ML-r2SCAN+rVV10 gives ordered AgSn0.5Ge0.5Br3 (R3) a hole effective mass of 1.0 m_e.